| crystal | symmetry | method | result |
|---|---|---|---|
| Ag9 Sc3 Zn2 | Immm | ML-r²SCAN | plasma frequency 4.08 eV |
| H1 I4 La1 | P2/m | ML-HSE06 | predicted band gap 3.16 eV |